Estimates, from a fitted model

Columns: ML-estimated thermal conductivity [W m⁻¹ K⁻¹]; ML-estimated bulk modulus [gigapascals]; ML-estimated highest phonon frequency [THz]
FeI (iron iodide) is 2.17 22 7.01
Cu2RbSbSe4 is 0.87 32 7.35
Tb3TaS7 (terbium tantalum sulfide) is 0.87 78 12.3
HfCoEu intermetallic is 3.39 60 6.27
Cu0.75Tl0.14Ag0.06InTe2 is 1.43 35 5.45
EuNi2Si2 (europium nickel silicide) is 19.9 110 10.6
SrPrFeO4 (strontium praseodymium iron oxide) is 3.54 140 19.6
Tb3Al5Se12 (terbium aluminum selenide) is 1.30 50 11.7
CsBiTe2 (cesium bismuth telluride) is 0.57 26 3.72
KFe2BiO6 is 3.63 110 20.2
TaOsP is 10.1 270 11.4
Na12S13As4 (space group I-43m) is 1.19 23 11.7
Cd0.8F2Sr0.2 is 1.54 90 11.7
Dy2Mn2Si3O11 is 3.12 130 30.8
Cd2KLaMgTe5 is 0.58 26 6.87
AlIn2Ga2As5 is 5.2 68 11.0
VCrGe (vanadium chromium germanide) is 4.75 150 9.38
Ca2YbSb2 is 1.79 43 5.72
As2P2SiZn4 is 2.88 75 12.9
Ti0.95Ce0.05O2 (titanium cerium oxide) is 5.2 190 24.9
PrSbSeZn is 1.50 61 6.08
La2Se6SiSr is 0.70 52 12.2
calcium arsenide (Ca3As2) is 2.84 45 7.29
S0.97Se0.03O3 is 2.60 12 45.2